formula & space group & method & plasma frequency [eV] \\
\hline
CaY2Hf4Fe5Re5W & I4/mmm & ML-r²SCAN & 2.5 \\
tetragonal Cr2VW3 & P4/mmm, no. 123 & ML-r²SCAN & 5.9 \\
La3RuCo2 & Pnma & ML-r²SCAN & 1.6 \\
cubic Fe6Rh5SmZr9 & Fd-3m, no. 227 & ML-r²SCAN & 2.2 \\
tetragonal Ag8GeLa24Sn7 & P4_2/mmc, no. 131 & ML-r²SCAN & 1.6 \\
orthorhombic Ag2Ca8RuZn4Zr8 & Cmcm, no. 63 & ML-r²SCAN & 1.8 \\
LiPdIn2 & Fm-3m & ML-r²SCAN & 7.2 \\
hexagonal Ca2Ir3Mg & P6_3/mmc, no. 194 & ML-r²SCAN & 3.2 \\